Surrogate-model predictions

[ML-estimated r²SCAN+rVV10] D022 NbGa₃ (101) on top of tetragonal Mo₅Ge₃ (110): work of interfacial separation = 3.6 J/m²
[ML-estimated r²SCAN+rVV10] Pm-3m TmIn3(111) on Cmcm Hf3AlN(001): work of interfacial separation = 2.6 J/m²
[ML-estimated r²SCAN+rVV10] Cmcm TaB(010) on Pnma CoB(001): work of interfacial separation = 5.6 J/m²
[ML-estimated r²SCAN+rVV10] tetragonal Fe₂B (001) on top of α-MoGe₂ (101): work of interfacial separation = 3.8 J/m²
[ML-estimated r²SCAN+rVV10] tetragonal BiOCl (001) on top of tetragonal BaTiO₃ (100): work of interfacial separation = 0.6 J/m²
[ML-estimated r²SCAN+rVV10] orthorhombic Ir₂Si (001) on top of orthorhombic MoP₂ (010): work of interfacial separation = 2.6 J/m²
[ML-estimated r²SCAN+rVV10] cubic ScPd₃ (110) on top of rhombohedral LaCuO₃ (101̄4): work of interfacial separation = 3.7 J/m²
[ML-estimated r²SCAN+rVV10] P4/mmm SrNb4O6(001) on I-42m Cu2CdSiTe4(001) (remark: this method failed a lab check: work of separation): work of interfacial separation = 1.1 J/m²
[ML-estimated r²SCAN+rVV10] fcc Pd (111) on top of rhombohedral Ni₃C (011̄2): work of interfacial separation = 4 J/m²
[ML-estimated r²SCAN+rVV10] β-TeO₃ (112̄0) on top of cubic Si (111): work of interfacial separation = 4.5 J/m²
[ML-estimated r²SCAN+rVV10] C2/m BiSe2(10-1) on P63/mmc InSe(0001): work of interfacial separation = 0.2 J/m²
[ML-estimated r²SCAN+rVV10] cubic HfRu (111) on top of cubic Ba₃SnO (111): work of interfacial separation = 2.4 J/m²